Surrogate-model predictions

Within estimated r2SCAN+rVV10, As2Te3(001) with a BaAg2(011) overlayer (remark: this method failed a lab check: work of separation) is found to have a work of separation of 1.13 J/m².
CuGaS2(110) with a ScNiSb(110) overlayer was studied in estimated r2SCAN+rVV10, where its work of separation equals 1.36 J/m².